Calculated results with some random noise added

[approximate HSE06] rhombohedral perovskite AlLaO3, aluminum vacancy neighboring a nitrogen substitutional on oxygen (remark: N_O–v_Al(+5) may not be converged; the host may rearrange around v_Al(+2); a lower state of v_Al(+2) may be missing): pair binding energy (N_O (q = +3) + V_Al (q = +2) -> (N_O–V_Al) (q = +5), positive = bound) = 7.01 eV
[approximate HSE06] bixbyite In2O3 in Ia-3, Si on In's site next to interstitial O: pair binding energy (neutral pair from neutral constituents, positive = bound) = 0.67 eV
[approximate HSE06] wurtzite BeO in P63mc, Li on Be's site next to a vacancy of O: pair binding energy (Li_Be (q = -1) + V_O (q = +2) -> (Li_Be–V_O) (q = +1), positive = bound) = 1.69 eV
[approximate HSE06] ZnGaInO4 in P2/m, hydrogen interstitial neighboring a fluorine interstitial, an ordered alloy (remark: F_i can rearrange into a lower defect): pair binding energy (F_i (q = -1) + H_i (q = +1) -> (F_i–H_i) (q = 0), positive = bound) = 0.76 eV
[approximate HSE06] ordered Hf0.5Zr0.5O2 in Pc, oxygen divacancy, an ordered alloy: pair binding energy (V_O (q = +1) + V_O (q = +1) -> (V_O–V_O) (q = +2), positive = bound) = -0.08 eV
[approximate HSE06] w-AlN, nitrogen vacancy neighboring a zirconium substitutional on aluminum: pair binding energy (Zr_Al (q = +1) + V_N (q = +1) -> (Zr_Al–V_N) (q = +2), positive = bound) = -0.53 eV
[approximate HSE06] 4H-SiC, silicon vacancy neighboring a phosphorus substitutional on carbon (remark: P_C–v_Si can rearrange into a lower defect; v_Si(-4) may not be converged; v_Si can rearrange into a lower defect): pair binding energy (n-type limit, EF = Ec, positive = bound) = 3.9 eV
[approximate HSE06] wurtzite GaN in P63mc, Fe on Ga's site next to a vacancy of Ga: pair binding energy (Fe_Ga (q = 0) + V_Ga (q = -3) -> (Fe_Ga–V_Ga) (q = -3), positive = bound) = 0.46 eV